Neural-network predictions (not calculations).

Calculations on Ni alloyed with Y (T = 450 K) with ML-r2SCAN meta-GGA yield a free energy of grain boundary segregation of -1.70 eV.
With ML-r²SCAN with hybrid band edges, we obtain for a film of amorphous Ge₀.₆Hf₀.₄O₁.₂₂N₀.₅₂ on SiGe (remark: a learned potential made the glass; this method failed a lab check) a band offset CBM(Ge₀.₆Hf₀.₄O₁.₂₂N₀.₅₂) − CBM(SiGe) of 1.13 eV.
With ML-r2SCAN meta-GGA, we obtain for Ca2IrZn3 (space group P63/mmc) a shear modulus of elasticity of 33.9 GPa.
With ML-r2SCAN meta-GGA, we obtain for the Ti₅HfN₃(100) surface (space group Cmmm, orthorhombic) an E_surf of 2.36 J/m².
With ML-r2SCAN meta-GGA, we obtain for amorphous 74.2GeO₂·25.8Al₂O₃ (remark: a learned potential made the glass) a formation energy of -2.48 eV/atom.
Calculations on MgB₂F₈ (space group C2/m, monoclinic) with ML-r2SCAN meta-GGA yield an effective mass of a hole (m*_h) of 12.2 m_0.
With ML-r²SCAN+rVV10, we obtain for Mo₃Si(100) [Pm3̄n] on top of Ni₃S₂(101̄1) [R32] (remark: this method failed a lab check) a work of separation (WoS) of 3.02 J/m².
With ML-r2SCAN meta-GGA, we obtain for the Li₄CaB₂O₆(101) surface (space group Pnnm, orthorhombic) an ionization potential (IP) of 4.96 eV.